{"formula": "Al3 In1 P4", "sg": "P-43m", "xc": "ML-r²SCAN", "F_vib(100 K) [meV per atom]": 50.2}
{"formula": "MgAlCr3CdSe8", "sg": "P21/m", "xc": "ML-r²SCAN", "F_vib(100 K) [meV per atom]": 29.0}